W, dilute Th dopant by ML-r²SCAN => solution energy E_sol (elemental solute reference) 3.45 eV
a-SiO2/(Ge,Ra)O_x/a-HfO2 (Ge:Ra = 50:50 in the interlayer) by ML-r²SCAN (remark: a learned potential made the glass; this method failed a lab check; the HfO2 is largely crystalline) => ΔV_T -0.783 V
Sr2Li12V2CuO16 (Pc) by ML-r²SCAN => estimated E_gap 0.80 eV
NbSn/a-HfO2 interface by ML-r²SCAN (remark: a learned potential made the glass) => unrelaxed W_sep 0.58 J m⁻²
Ba3TiMnTeO9 (C2/m) by ML-r2SCAN+U (remark: without LO-TO splitting) => highest optical phonon frequency at Γ 752 1/cm
Ca3Mg2As2S2 (C2/m) by ML-r²SCAN => r2SCAN-calculated ε_inf 6.18
C7H11NO8Sr (P-1) by ML-r2SCAN+rVV10 => incompressibility 27.0 GPa
Be4Ga4Ag4Te3Se9 (Pna21), Ag antisite on the Ga site, growth conditions giving the lowest defect formation energy by ML-r2SCAN with HSE06 band edges (remark: further charges may be stable) => energy of defect formation with the Fermi level at the gap centre 0.57 eV